{"formula": "Al2Li2Te3Se", "sg": "C2", "case": "vacancy on the selenium sublattice, in the growth that favours it most", "xc": "ML-r2SCAN+rVV10 with HSE06 band edges", "remark": "further charges may be stable", "formation energy ΔEf with the Fermi level at the center of the bandgap [eV]": 1.79}
{"formula": "GaBeCuSe3", "sg": "Cm", "case": "nitrogen-for-selenium substitution, in the growth that favours it most", "xc": "ML-r2SCAN with HSE06 band edges", "remark": "further charges may be stable", "formation energy ΔEf with the Fermi level at the center of the bandgap [eV]": 1.46}
{"formula": "C12H13Sb3Se", "sg": "P-1", "xc": "ML-HSE06", "estimated band gap [eV]": 2.48}
{"formula": "Ba2SnWO6", "sg": "R-3", "xc": "ML-HSE06 with spin-orbit coupling where it matters, averaged at 300 K, over all directions", "average effective mass of holes with the HSE06 hybrid functional [m0]": 0.63}
{"formula": "ordered Ca1.5Ba1.5Pt2", "sg": "R-3", "xc": "ML-r2SCAN+rVV10, quasi-harmonic to first order", "mean linear thermal expansion coefficient at 300 K from r2SCAN [×10⁻⁶ K⁻¹]": 13.9}
{"formula": "K2Bi2PbO6", "sg": "P21/c", "xc": "ML-r2SCAN", "CBM effective mass [m0]": 0.84}
{"formula": "melt-quenched amorphous titanium aluminum hafnium oxide (Ti0.39Al0.33Hf0.28O1.835)", "xc": "ML-r2SCAN", "remark": "a learned potential made the glass", "static dielectric constant": 18.3}
{"formula": "Zn3PdSc", "sg": "Pm-3m", "xc": "ML-r2SCAN", "E_f [eV per atom]": -0.47}
{"formula": "monolayer PtTe2 on Pb(110)", "xc": "ML-r2SCAN+rVV10", "unrelaxed separation energy per unit area [J/m2]": 0.55}
{"formula": "monolayer h-BN on RuAl(110)", "xc": "ML-r2SCAN+rVV10", "unrelaxed separation energy per unit area [J/m2]": 0.40}
{"formula": "PaVP2O8", "sg": "P-3m1", "xc": "ML-r2SCAN+U and PBEsol+U", "static relative permittivity": 12.4}
{"formula": "Pt2Si(112) [I4/mmm]/Cu2CdGeSe4(001) [I-42m] junction", "xc": "ML-r2SCAN+rVV10", "remark": "this method failed a lab check", "W_sep [J/m2]": 0.94}
{"formula": "In0.1875Ga0.8125As/In0.1875Al0.8125P on Si0.625Ge0.375(001)", "xc": "ML-HSE06 + SOC", "remark": "this method failed a lab check", "Ec(In0.1875Al0.8125P) - Ec(In0.1875Ga0.8125As) [eV]": -0.02}
{"formula": "PbYInBr6", "sg": "P-31c", "case": "(10-13) surface", "xc": "ML-r2SCAN+rVV10", "E_surf [J/m2]": 0.20}
{"formula": "lithium erbium tetraphosphate (LiErP4O12)", "sg": "C2/c", "xc": "ML-r2SCAN", "remark": "without LO-TO splitting", "highest-frequency Γ mode without LO–TO splitting [cm-1]": 1330}
{"formula": "HgAl2S4 homobilayer", "xc": "ML-r2SCAN+rVV10", "remark": "this method failed a lab check", "work of separation W_sep [J/m2]": 0.358}